{"compound": "Ta₀.₅₈Hf₀.₂₄Nb₀.₁₁Ca₀.₀₇O₂.₂₇₅ glass", "method": "ML-r2SCAN+rVV10", "remark": "a learned potential made the glass", "energy of formation ΔE_f [eV atom⁻¹]": -3.19}
{"compound": "Sb₀.₀₈Te₀.₄₄S₀.₄₈ glass", "method": "ML-r2SCAN+rVV10", "remark": "a learned potential made the glass", "energy of formation ΔE_f [eV atom⁻¹]": 0.07}
{"compound": "LaSiOxNy glass (La:Si = 73:27, O:N = 84:16)", "method": "ML-r2SCAN+rVV10", "remark": "a learned potential made the glass", "energy of formation ΔE_f [eV atom⁻¹]": -3.23}
{"compound": "glassy Mo₀.₇₃Ti₀.₀₉B₀.₁₈", "method": "ML-r²SCAN", "remark": "a learned potential made the glass", "energy of formation ΔE_f [eV atom⁻¹]": 0.09}